{"compound": "CaLaZnSn2Pd13", "space_group": "P-62m", "method": "ML-r2SCAN", "plasma frequency along the direction where it is lowest [eV]": 3.03}
{"compound": "Ca₃Sr₂Sb₄", "space_group": "P2₁/c, monoclinic", "method": "ML-r²SCAN and r²SCAN+rVV10", "electronic dipole polarizability [Å³ per formula unit]": 48.4}
{"compound": "Na2CdSiO4", "space_group": "I-42m", "method": "ML-r2SCAN", "polaron binding energy Ep (holes) [meV]": 317}
{"compound": "MoLiNaO₃", "space_group": "P1̄, triclinic", "system": "T = 300 K", "method": "ML-r²SCAN+U", "frequency below which phonons contribute 50% of κL [1/cm]": 86.8}
{"compound": "amorphous Hf59B41 oxide", "method": "ML-r²SCAN with HSE06's shift", "remark": "a learned potential made the glass; this method failed a lab check", "optical constant n at 633 nm": 1.904}
{"compound": "Cs₂GeW₃O₁₂", "space_group": "R3̄m, rhombohedral", "method": "ML-r²SCAN shifted to the HSE06 gap", "ordinary-ray index of refraction at a wavelength of 589 nm": 2.20}
{"compound": "In3GaP4", "space_group": "P-43m", "method": "ML-DD-r²SCANH with spin-orbit coupling", "difference between the lowest direct and fundamental band gaps (E_dir − Eg) in DD-r2SCANH [eV]": 0.003}
{"compound": "BaCs2RuF8", "space_group": "P2/m", "method": "ML-r2SCAN", "second-order elastic constant C66 [GPa]": 14.5}